Calculated results with some random noise added

With approximate DFT-HSE06, we obtain for a vacancy on the scandium sublattice (VSc) in C-type Sc2O3 (remark: the host may rearrange around v_Sc(+2); the host may rearrange around v_Sc(+1); a lower state of v_Sc(+2) may be missing) a trap depth Ec − Et (2+/1+) of 5.16 eV. Calculations on Ca on Al's site next to Ti on Al's site in α-Al2O3 in R-3c with approximate DFT-HSE06 yield a trap depth Ec − Et (1+/0) of 7.3 eV. With approximate DFT-HSE06, we obtain for Y on Ti's site next to interstitial H in anatase TiO2 in I41/amd a trap depth Ec − Et (1+/0) of 2.63 eV. With approximate DFT-HSE06, we obtain for hydrogen in an interstitial position adjacent to yttrium on the hafnium site (H_i–Y_Hf) in monoclinic HfO2 in P2_1/c, #14 a trap depth Ec − Et (1+/0) of 5.04 eV. Calculations on Sr on Zr's site next to Ta on Zr's site in monoclinic ZrO2 in P21/c with approximate DFT-HSE06 yield a trap depth Ec − Et (1-/2-) of -0.04 eV. With approximate DFT-HSE06, we obtain for sulfur on the carbon site adjacent to beryllium on the silicon site (SC–BeSi) in 4H-SiC in P6_3mc, #186 a trap depth Ec − Et (1+/0) of 3.42 eV. With approximate DFT-HSE06, we obtain for a nitrogen interstitial adjacent to hydrogen in an interstitial position (N_i–H_i) in wurtzite GaN in P6_3mc, #186 a trap depth Ec − Et (1+/0) of 1.45 eV. With approximate DFT-HSE06, we obtain for As on Ge's site next to a vacancy of Ge in diamond-cubic Ge in Fd-3m a trap depth Ec − Et (2-/3-) of 0.61 eV.